Output of a DFT surrogate for materials that may not exist (not calculations)

Compound & Space group & Functional & CBM effective mass [m_0] \\
\hline
Sc3SbSe6 & P2_1/m & ML-r²SCAN+rVV10 & 1.05 \\
BaCa2SbP & P4mm & ML-r²SCAN+rVV10 & 0.50 \\
N2H8CrO4 & C2/m & ML-r²SCAN+rVV10 & 5.6 \\
calcium bismuth indium chloride CaBiInCl6 & P-31c & ML-r²SCAN+rVV10 & 1.16 \\
NaGdN4H8 & C2/c & ML-HSE06 with spin-orbit coupling where it matters, over all directions & 0.50 \\
MgVC2O6 & R-3 & ML-r²SCAN+U & 3.4 \\
KTlAgCl3 & P21/m & ML-r²SCAN+rVV10 & 0.75 \\
Sr2UO5 & Cmcm & ML-DFT (r2SCAN) & 33 \\
SnZnRb2Cl3F3 & R-3 & ML-DFT (r2SCAN) & 0.87 \\
C17H18O3 & P-1 & ML-r²SCAN+rVV10 & 8.2 \\
V3Mg3Dy2TeSe8 & C2/c & ML-HSE06 + SOC & 1.28 \\
lithium tungsten oxide Li7W5O16 & P-1 & ML-r²SCAN+U & 5.5 \\